{"formula": "NaLiSn2Br6", "sg": "R3, No. 146", "xc": "ML-HSE06", "estimated E_gap [eV]": 3.47}
{"formula": "Ag2Pr2US6", "sg": "C2/m, No. 12", "xc": "ML-HSE06", "remark": "4f levels left out", "estimated E_gap [eV]": 2.43}
{"formula": "ScNbO4 (scandium niobate)", "sg": "P2_12_12, No. 18", "xc": "ML-HSE06", "estimated E_gap [eV]": 4.63}
{"formula": "Y2Te2Se", "sg": "Fddd", "xc": "ML-HSE06", "estimated E_gap [eV]": 1.26}
{"formula": "Rb2Li2BaF7", "sg": "I4/mmm, No. 139", "xc": "ML-HSE06", "estimated E_gap [eV]": 0.00}
{"formula": "Na2Au2P2S6", "sg": "C2, No. 5", "xc": "ML-GW (G₀W₀@r2SCAN)", "estimated E_gap [eV]": 3.16}
{"formula": "NaSr2AlP3", "sg": "C2/m", "xc": "ML-HSE06", "estimated E_gap [eV]": 1.22}
{"formula": "NaGe2As3", "sg": "Cmc2_1, No. 36", "xc": "ML-DD-r2SCANH with spin-orbit coupling", "estimated E_gap [eV]": 1.15}
{"formula": "CsIn2SbSe2", "sg": "P-4m2, No. 115", "xc": "ML-G0W0 with spin-orbit coupling", "estimated E_gap [eV]": 1.01}
{"formula": "Mg2Ge2Bi2Te9", "sg": "R-3", "xc": "ML-HSE06", "estimated E_gap [eV]": 1.07}
{"formula": "Ba3Al2B2H3N7", "sg": "Pnma", "xc": "ML-DD-r2SCANH with spin-orbit coupling", "estimated E_gap [eV]": 4.54}
{"formula": "LiCuAl2Te4", "sg": "I-4, No. 82", "xc": "an ML model of an optimally tuned hybrid with spin-orbit coupling", "estimated E_gap [eV]": 2.79}
{"formula": "RbPb26Se26Br", "sg": "R3m, No. 160", "xc": "ML-HSEsol", "estimated E_gap [eV]": 0.83}
{"formula": "CsK7Nb8O24", "sg": "Pm-3m, No. 221", "xc": "ML-HSE06", "estimated E_gap [eV]": 2.81}
{"formula": "Hf7Cu4Si6Te3O16", "sg": "P-1, No. 2", "xc": "ML-HSE06", "estimated E_gap [eV]": 0.94}
{"formula": "GeSn2O6", "sg": "Pnma, No. 62", "xc": "ML-HSE06", "estimated E_gap [eV]": 3.14}